Estimated by a model fitted to DFT

ML-estimated HSE06 hybrid DFT run on baddeleyite-type HfO2, Ni_{Hf}-V_{Hf} finished: complex binding energy (> 0 is attractive) for neutral pair from neutral constituents = 0.94 eV